Surrogate-model predictions

compound  space group  system  theory  remark  ε(-2/-3) − E_V [eV]
monoclinic HfO2  P21/c  In on Hf's site next to interstitial Be  surrogate HSE06  shallow levels aren't counted  5.63